Surrogate-model predictions

Within surrogate HSE06, interstitial Pd with charge +2 in monoclinic HfO2 is found to have a long-range migration barrier of 3.72 eV.